tetragonal AgAl4 (space group I4/mmm, tetragonal) / ML-r²SCAN / average interband ε₂ between 800 and 2500 nm: 66.2
LaVGaC (space group P-6m2) / ML-r²SCAN / average interband ε₂ between 800 and 2500 nm: 35.3
BaCa2Ga4 (space group Immm) / ML-r²SCAN / average interband ε₂ between 800 and 2500 nm: 18.3
monoclinic Au3InSi2 (space group P21/m, monoclinic) / ML-r²SCAN / average interband ε₂ between 800 and 2500 nm: 44.3
Ca2Cu6SiSb (space group C2/m) / ML-r²SCAN / average interband ε₂ between 800 and 2500 nm: 35.9
tetragonal Ca2V4SbAs3 (space group P-4m2, tetragonal) / ML-r²SCAN / average interband ε₂ between 800 and 2500 nm: 17.8
tetragonal Zr3Nb (space group P4/mmm, tetragonal) / ML-r²SCAN / average interband ε₂ between 800 and 2500 nm: 43.8
La2NdZrP4 (space group P2/m) / ML-r²SCAN / average interband ε₂ between 800 and 2500 nm: 1.6
trigonal Pt2CuSi2 (space group P-3m1, trigonal) / ML-r²SCAN / average interband ε₂ between 800 and 2500 nm: 16.5
orthorhombic Y6CoS4 (space group Cmcm, orthorhombic) / ML-r²SCAN / average interband ε₂ between 800 and 2500 nm: 30.1
orthorhombic La3Cu2Ga (space group Cmmm, orthorhombic) / ML-r²SCAN / average interband ε₂ between 800 and 2500 nm: 34.7
tetragonal TiPd5Cr (space group P4mm, tetragonal) / ML-r²SCAN / average interband ε₂ between 800 and 2500 nm: 42.7